{"compound": "BaCuFeO3(100)", "space_group": "Pna21", "method": "ML-r2SCAN+U", "ionization potential [eV]": 3.70}